Estimates for ideal, clean interfaces

crystal  theory  remark  work of separation [J/m²]
I4/mmm Ba2ZnN2(001) on P63mc KSnAs(10-10)  ML-estimated r²SCAN+rVV10  -  1.02
RbSmSe$_2$ (0001) (R-3m) deposited on Te (10-10) (P3$_1$21)  ML-estimated r²SCAN+rVV10  -  0.32
HfN (100) (Fm-3m) deposited on TlBiTe$_2$ (0001) (R-3m)  ML-estimated r²SCAN+rVV10  this method failed a lab check: work of separation  0.6
GdScO$_3$ (100) (Pnma) deposited on SiGe (110) (F-43m)  ML-estimated r²SCAN+rVV10  -  1.85
Pmmn CuTe(001) on P6/mmm TiB2(10-12)  ML-estimated r²SCAN+rVV10  -  1.43
Sn (100) in contact with anti-rutile-structured Ti$_2$N (110)  ML-estimated r²SCAN+rVV10  this method has passed no lab check, and failed one on pairs that react  2.7
Ima2 Ca2Ga2O5(010) on R-3c TeO3(01-12)  ML-estimated r²SCAN+rVV10  -  2.2
I4/mmm In(110) on R-3m RbHoO2(10-14)  ML-estimated r²SCAN+rVV10  this method failed a lab check: work of separation  0.64
Fm-3m YB12(100) on Pm-3m TbHg(110)  ML-estimated r²SCAN+rVV10  -  2.76
YB$_{12}$ (111) (Fm-3m) deposited on Ag (111) (Fm-3m)  ML-estimated r²SCAN+rVV10  -  2.28
ThP (100) (Fm-3m) deposited on MgI$_2$ (0001) (P-3m1)  ML-estimated r²SCAN+rVV10  this method failed a lab check: work of separation  0.28
P6/mmm MgB2(10-11) on R-3m MgAl2Se4(0001)  ML-estimated r²SCAN+rVV10  this method failed a lab check: work of separation  0.35
CdF$_2$ (110) (Fm-3m) deposited on Zr$_3$GeO$_8$ (001) (I-42m)  ML-estimated r²SCAN+rVV10  -  1.03
TaMoN (001) (P4/nmm) deposited on Bi$_2$GeTe$_4$ (0001) (R-3m)  ML-estimated r²SCAN+rVV10  this method failed a lab check: work of separation  0.74
TbMg (110) (Pm-3m) deposited on Ir (110) (Fm-3m)  ML-estimated r²SCAN+rVV10  -  4.69
I4/mcm TiSb2(110) on P63/mmc Mg(0001)  ML-estimated r²SCAN+rVV10  -  1.38